ML-r²SCAN+rVV10 with HSE06 band edges predicts that a film of WSi2(101) on LuNiSb(110) (remark: this method failed a lab check) has an n-type Schottky barrier of 0.10 eV.
ML-DFT-r2SCAN gives tetragonal YScCu2Sb4 (space group P4mm) a ΔE_f of -0.60 eV/atom.
ML-r²SCAN+rVV10 with HSE06 band edges gives P63/mmc La(0001) on F-43m GaN(111)A (remark: this method failed a lab check) an n-type Schottky barrier of 1.10 eV.
ML-DFT-r2SCAN predicts that monoclinic Pb15Ta2O14ZrF4 (space group P2/m) has a bulk modulus B_0 of 33.8 GPa.